{"formula": "Li2Sr2Nb4O13", "sg": "I4/mmm, tetragonal", "case": "absolute temperature 300 K", "xc": "ML-r2SCAN", "kL (no isotope scattering) [W/m-K]": 3.5}
{"formula": "Sr3LaH9", "sg": "P1, triclinic", "xc": "ML-r2SCAN", "direction-averaged phonon thermal conductivity of the isotopically pure crystal at 300 K from the Boltzmann transport equation with r2SCAN [W/m-K]": 5.1}
{"formula": "Tb2Ga2S2Br3Cl2", "sg": "P-1, triclinic", "case": "absolute temperature 300 K", "xc": "ML-r2SCAN+rVV10", "kL (no isotope scattering) [W/m-K]": 1.10}
{"formula": "Be2BAsSeO", "sg": "P3m1, trigonal", "case": "temperature: 300", "xc": "ML-r2SCAN", "direction-averaged phonon thermal conductivity of the isotopically pure crystal at 300 K from the Boltzmann transport equation with r2SCAN [W/m-K]": 88}
{"formula": "BeSi(AsO4)2", "sg": "P-4, tetragonal", "case": "absolute temperature 300 K", "xc": "ML-r2SCAN", "kL (no isotope scattering) [W/m-K]": 9.4}
{"formula": "K4Rb2InCu6Si2P5", "sg": "Pm, monoclinic", "xc": "ML-r2SCAN", "direction-averaged phonon thermal conductivity of the isotopically pure crystal at 300 K from the Boltzmann transport equation with r2SCAN [W/m-K]": 0.72}
{"formula": "Hg3CdTe4", "sg": "P-43m", "xc": "ML-r2SCAN+rVV10", "direction-averaged phonon thermal conductivity of the isotopically pure crystal at 300 K from the Boltzmann transport equation with r2SCAN [W/m-K]": 0.57}
{"formula": "cadmium telluride", "sg": "P63mc, hexagonal", "xc": "ML-r2SCAN", "direction-averaged phonon thermal conductivity of the isotopically pure crystal at 300 K from the Boltzmann transport equation with r2SCAN [W/m-K]": 4.5}
{"formula": "MnV3Fe2F21", "sg": "C2/c, monoclinic", "case": "absolute temperature 300 K", "xc": "ML-r2SCAN+U", "kL (no isotope scattering) [W/m-K]": 1.96}
{"formula": "LiNbCoGa", "sg": "F-43m, cubic", "xc": "ML-r2SCAN+rVV10", "direction-averaged phonon thermal conductivity of the isotopically pure crystal at 300 K from the Boltzmann transport equation with r2SCAN [W/m-K]": 26.5}
{"formula": "Lu2PdO4", "sg": "P21/c, monoclinic", "case": "absolute temperature 300 K", "xc": "ML-r2SCAN", "kL (no isotope scattering) [W/m-K]": 5.4}
{"formula": "Li2HgZrO4", "sg": "Pmn21, orthorhombic", "case": "absolute temperature 300 K", "xc": "ML-r2SCAN", "kL (no isotope scattering) [W/m-K]": 3.24}